All results below come from a machine-learned surrogate that estimates what the named method would give; none is a calculation or measurement. Some random noise has been added.

At the estimated r2SCAN level, the relaxed work of separation (impurity left on the energetically preferred surface) for the Ni(111)/Ti-terminated Ti₃AlC₂(0001) interface with a sheet density of 1.1e15 Cl atoms per cm² (remark: not checked against measurements) is 0.17 J/m².
The estimated r2SCAN result for the interfacial work of separation of CuZn(110) on CoSi₂(111) with P at an areal density of 6.1 nm^-2 trapped beneath the film (remark: not checked against measurements) is 1.4 J/m².
For the best-site segregation energy (interface minus semiconductor interior) for an extra Cr atom between lattice sites at the BaGe/Si(001) interface (remark: an idealized interface), the estimated r2SCAN value is about -1.7 eV.
For a complex of an Au substitutional and a S interstitial (Au_Ge–Sᵢ) in Ge (germanium), the estimated HSE06 binding energy (positive if they attract) (between neutral defects) is 1.04 eV.
Our estimated HSE06 estimate of the binding energy of the complex (energy cost of separating the pair) for neutral defects for As on Si's site next to La on Si's site in diamond cubic Si (Fd-3m) is about 2.04 eV.
For an interface holding 12.2 H atoms per square nanometre between Au(001) and α-cristobalite-type SiO₂(101) (remark: this method failed a lab check: a work of adhesion's change between two substrates), the relaxed separation work (lower of the values for leaving the impurity on the film or on the substrate) at the estimated r2SCAN+rVV10 level of theory is 0.1 J/m².
We consider C on Hf's site next to interstitial Ti in HfZrO4 (Pc, an ordered alloy), for which the estimated HSE06 pairing energy for neutral pair from neutral constituents (positive means attraction) is about 4.3 eV.
For an interface between Sr and Si(001) containing one As atom in place of a host Si atom (remark: an idealized interface), the segregation energy per dopant atom at the estimated r2SCAN level of theory is -1.5 eV.
